A fitted model's guesses for possibly hypothetical materials (not simulated directly)

P63/m LaBr3(10-10) on Fd-3m Ge(111); ML-r2SCAN+rVV10 with HSE06 band edges; valence offset (film less substrate): -2.93 eV
MgS(100) on top of hexagonal BN(0001), coincidence cell 2; ML-r2SCAN+rVV10 with HSE06 band edges; valence offset (film less substrate): 0.91 eV
CaF2(110) on top of AgAlTe2(110); ML-r2SCAN+rVV10 with HSE06 band edges; valence offset (film less substrate): -5.33 eV
I-42d CuGaSe2(101) on R-3m KSmS2(10-14); ML-r2SCAN+rVV10 with HSE06 band edges (remark: 4f levels left out); valence offset (film less substrate): 0.93 eV
SrN2O6(111) on top of WSe2(0001); ML-r2SCAN+rVV10 with HSE06 band edges; valence offset (film less substrate): -4.76 eV
SrMoO4(001) on top of Mg2PN3(100); ML-r2SCAN+rVV10 with HSE06 band edges; valence offset (film less substrate): -2.89 eV
Rb2PtCl6(110) on top of CuGaSe2(110); ML-r2SCAN+rVV10 with HSE06 band edges; valence offset (film less substrate): -2.06 eV
Fm-3m BaO(100) on F-43m SiC(100), fit 2; ML-r2SCAN+rVV10 with HSE06 band edges; valence offset (film less substrate): -0.54 eV
P21/c As2Se3(010) on P-4m2 AlInAs2(112) [zincblende (110)]; ML-r2SCAN+rVV10 with HSE06 band edges; valence offset (film less substrate): -0.59 eV
R-3c PrAlO3(0001) on P63/mmc K3P(0001); ML-r2SCAN+rVV10 with HSE06 band edges (remark: 4f levels left out); valence offset (film less substrate): -4.03 eV
cubic ZrO2(111) on top of Bi2Te2Se(0001); ML-r2SCAN+rVV10 with HSE06 band edges; valence offset (film less substrate): -2.45 eV
Tm2O3(110) on top of BaPdS2(110); ML-r2SCAN+rVV10 with HSE06 band edges (remark: 4f levels left out); valence offset (film less substrate): -1.95 eV
MoSe2(0001) on top of ZnSnSb2(110); ML-r2SCAN+rVV10 with HSE06 band edges; valence offset (film less substrate): -0.70 eV
FeGa3(001) on top of MgV2O6(201); ML-r2SCAN+rVV10 with HSE06 band edges; valence offset (film less substrate): 3.09 eV
ZnTiO3(0001) on top of CdZnTe2(100) [zincblende (110)]; ML-r2SCAN+rVV10 with HSE06 band edges; valence offset (film less substrate): -2.15 eV
CaB2O4(101) on top of TcP3(100); ML-r2SCAN+rVV10 with HSE06 band edges; valence offset (film less substrate): -3.47 eV